Neural-network predictions for real and hypothetical materials:

According to ML-DFT-r2SCAN, Zr6SiBi2 (P-62m) has an elastic constant (C12) of 85 GPa. According to ML-r2SCAN+rVV10, PrZr2I2Br7 (Pccn) has an elastic constant (C12) of 10 GPa. According to ML-DFT-r2SCAN, Gd6NiS5 (C2/m) has an elastic constant (C12) of 46 GPa. According to ML-DFT-r2SCAN, SrTb2Te4 (Pnma) has an elastic constant (C12) of 25 GPa. At the ML-DFT-r2SCAN level, Sr3Pd4Zn2 (C2/m) shows an elastic constant (C12) of 46 GPa. According to ML-DFT-r2SCAN, Fr3BeH5 (I4/mcm) has an elastic constant (C12) of 8 GPa. At the ML-r2SCAN+rVV10 level, Cs2FeSe2 (Ibam) shows an elastic constant (C12) of 16 GPa. At the ML-DFT-r2SCAN level, Ni7Pd (Fm-3m) shows an elastic constant (C12) of 170 GPa.